Surrogate-model predictions

P4/mmm K2PtCl4(201) on P-4m2 InGaAs2(100) [zincblende (110)] by surrogate r2SCAN+rVV10 → work of separation (WoS) 0.3 J/m2
BaBiO₃ (101̄)/CuAlTe₂ (001) by surrogate r2SCAN+rVV10 → work of separation (WoS) 1 J/m2
Pt (100)/Ti₃AlN (100) by surrogate r2SCAN+rVV10 → work of separation (WoS) 5.5 J/m2
ScB₂ (101̄1) (aluminium diboride structure) with an Al₃Sc (111) overlayer by surrogate r2SCAN+rVV10 (remark: this method has passed no lab check, and failed one on pairs that react) → interfacial cleavage energy 2.5 J/m2